Predictions of a model fitted to DFT for possibly hypothetical materials (not simulated directly).

Crystal & Space group & System & Method & Remark & Result \\
\hline
a-B₀.₇W₀.₁₄P₀.₀₉Zn₀.₀₇Ox & - & - & ML-r2SCAN+rVV10 & a learned potential made the glass & Young's modulus of elasticity 35.7 GPa \\
IrGe in contact with F-terminated diamond (111) & - & - & ML-r²SCAN & - & interface energy E_int -4.15 J/m² \\
amorphous As68La32 oxynitride with 6% N & - & - & ML-r²SCAN & a learned potential made the glass & formation energy -2.36 eV/atom \\
rhombohedral Hf₄Ni₂Pd & No. 166 & - & ML-r²SCAN & - & formation energy from the elements -0.42 eV/atom \\
orthorhombic Fe₂In₃Al & No. 65 & - & ML-r²SCAN & - & compression modulus 83 GPa \\
Si/amorphous Ga₂Ti₂O₇ interface & - & - & ML-r2SCAN with hybrid band edges & a learned potential made the glass; this method failed a lab check & conduction band discontinuity (Ga₂Ti₂O₇ minus Si) 0.34 eV \\
Zr₃Si₂ in contact with ZnTe (001) & - & - & ML-r2SCAN with HSE06 band edges & this method failed a lab check & Φ_Bn 1.26 eV \\
(110) monoclinic CaHf₄ surface & No. 12 & - & ML-r²SCAN & - & surface energy per unit area 1.26 J/m² \\
K4ZnP2 & Cmmm & - & ML-r2SCAN and r2SCAN+rVV10 & - & electronic dielectric constant 4.44 \\
ZrTe₂–MoS₂ monolayer interface & - & - & ML-r2SCAN+rVV10 with HSE06 band edges & this method failed a lab check & Φ_Bn 0.82 eV \\
a-Al–As–Te (26 at.% Al, 10 at.% As and 64 at.% Te) & - & - & ML-r2SCAN+rVV10 & a learned potential made the glass & mass density 4.92 g cm⁻³ \\
(210) cubic potassium orthovanadate surface & No. 198 & from the bulk band edges & ML-HSE & - & valence band maximum below the vacuum level 5.79 eV \\
Ir₂Si in contact with InAs (100) & - & - & ML-r²SCAN & - & interface energy E_int 1.08 J/m² \\
(010) orthorhombic TeCu₃ surface & No. 59 & - & ML-r²SCAN & - & work function 4.53 eV \\
MoB in contact with AlP (001) & - & - & ML-r²SCAN & - & interface energy E_int 1.92 J/m² \\
monoclinic C₁₅H₁₀F₅NO & No. 9 & - & ML-r2SCAN+rVV10 & - & formation energy from the elements -0.39 eV/atom \\
Tutton salt Rb₂Mn(SeO₄)₂·6H₂O & - & - & ML-r2SCAN+U & - & electron effective mass 0.57 m_e \\
a-Ta₀.₃₄Ti₀.₃Hf₀.₂₂Si₀.₁₄Ox & - & - & ML-r2SCAN+rVV10 & a learned potential made the glass & formation energy -3.22 eV/atom \\
monoclinic NaTlTiO₃ & No. 10 & O vacancy hopping, ion charge: -2, path: the easiest & ML-r2SCAN on a learned potential's paths & - & diffusion energy barrier 0.51 eV \\
TiAl (101)/corundum-structured In₂O₃ (01−12) interface & - & - & ML-r2SCAN+rVV10 & this method failed a lab check & W_sep 3.13 J/m² \\
Li4AlP2 & R-3m & - & ML-r2SCAN+D4 & - & formation energy from the elements -0.69 eV/atom \\
In0.5625Ga0.4375As/In0.625Ga0.375As on InP(001) & - & - & ML-HSE06 + spin-orbit coupling & this method failed a lab check & ΔE_c (In₀.₆₂₅Ga₀.₃₇₅As relative to In₀.₅₆₂₅Ga₀.₄₃₇₅As) -0.05 eV \\
orthorhombic NaHSO₃ & No. 19 & - & ML-r²SCAN & - & compression modulus 26.4 GPa \\
(110) triclinic BiCuMo₂O₈ surface & No. 1 & - & ML-r2SCAN+rVV10 & - & valence band maximum below the vacuum level 5.77 eV \\
rhombohedral bismuth telluride & No. 166 & Te vacancy hopping, ion charge: -2, path: the easiest & ML-HSE06 on a learned potential's paths & - & diffusion energy barrier 1.14 eV \\
Hg₀.₁₂₅Cd₀.₈₇₅Te–MgTe heterointerface, (110) orientation, at the in-plane lattice constant of CdTe & - & - & ML-HSE06 + spin-orbit coupling & this method failed a lab check & ΔE_v (Hg₀.₁₂₅Cd₀.₈₇₅Te relative to MgTe) 0.75 eV \\
tetragonal Cu₄SiP₈ & No. 88 & pair of Cu_Si and Si_Cu antisite defects, charge: 0 & ML-r²SCAN & - & energy required to interchange two atoms on nearby lattice sites 2.60 eV \\
(110) monoclinic ZnRh₂ surface & No. 15 & - & ML-r²SCAN & - & surface energy per unit area 1.99 J/m² \\
ZnAl2GeN4 & I-42m & Ni on Zn's site & ML-HSE & further charges may be stable & (+1/0) donor level above the valence band 0.97 eV \\
amorphous In37Zn35Hf28 oxide & - & - & ML-r²SCAN & a learned potential made the glass & ε_s 16.6 \\
CrNi5Pt6 & Cmmm & - & ML-r²SCAN & - & formation energy from the elements -0.18 eV/atom \\
4H-SiC/amorphous Ga₀.₉Ca₀.₁O₁.₇₆Al₀.₂ interface & - & - & ML-r2SCAN with hybrid band edges & a learned potential made the glass; this method failed a lab check & conduction band discontinuity (Ga₀.₉Ca₀.₁O₁.₇₆Al₀.₂ minus 4H-SiC) -0.67 eV \\